Estimates for ideal, clean interfaces

ML-estimated r2SCAN+rVV10 run on cubic CoSi(100)/cubic HfPdSn(100) interface (remark: this method failed a lab check: work of separation) finished: work of separation = 3.07 J/m²